formula & space group & theory & compression modulus [GPa] \\
\hline
Ti3GeC & Cmcm, No. 63 & ML-r2SCAN & 166 \\
InGaMgSe4 & Imma, No. 74 & ML-r2SCAN & 63 \\
RhPt2Cu4 & R-3m & ML-r2SCAN & 209 \\
Cu9Ta3TeSe8 & Pm-3n, No. 223 & ML-LDA & 64 \\
MgZn2TeSe2 & P21 & ML-r2SCAN+rVV10 & 55 \\
BiSc6P2As3 & C2/m, No. 12 & ML-r2SCAN & 89 \\
Zr3HfC2Te2 & P3m1, No. 156 & ML-r2SCAN & 145 \\
Mo2V5Nb & I4/mmm, No. 139 & ML-r2SCAN & 202 \\
Au3Sr2Rb4Cs3Br8 & Imm2, No. 44 & ML-r2SCAN+rVV10 & 16.1 \\
polonium monosulfide (PoS) & P2, No. 3 & ML-r2SCAN+rVV10 & 23.9 \\
LiAlTiS4 & I-4 & ML-r2SCAN & 25.6 \\
Rb3TeSe2 & P-62m, No. 189 & ML-r2SCAN+rVV10 & 16.0 \\